Estimated by a model fitted to DFT

formula  functional  remark  W_sep [J/m²]
Fm-3m KF(100) with a Fm-3m LaMg3(111) overlayer  ML-r²SCAN+rVV10  this method failed a lab check: work of separation  0.5
I4/mmm In(001) on Fd-3m LiZn(110)  ML-r²SCAN+rVV10  -  1.5
P63/mmc Ru(10-11) on R-3c RhF3(01-12)  ML-r²SCAN+rVV10  this method failed a lab check: work of separation  2
Sr(111) coating on C49-structured HfSi2(111)  ML-r²SCAN+rVV10  this method has passed no lab check, and failed one on pairs that react  1.9